Estimates, from a fitted model

Columns: ML-estimated compression modulus [GPa]; ML-estimated volume per atom V₀ [Å³]; ML-estimated heat conductivity [W/m·K]; ML-estimated Debye θ [K]; ML-estimated highest optical mode frequency [cm⁻¹]
Mg0.95Ho0.05 = 38.2 24 52 377 288
ZnGa2B2O7 = 175 9.3 5.3 599 1209
Bi2PbO4 = 33.8 18.0 1.38 186 588
W3Fe2O8 = 154 11.2 5.3 381 778
Tm0.8Yb0.2 = 29.6 35 5.4 146 131
ZnSrF5 = 55 13.5 1.61 320 509
indium telluride chloride = 21.2 32 1.08 149 264
palladium tetrachloride = 15.7 24 3.26 166 427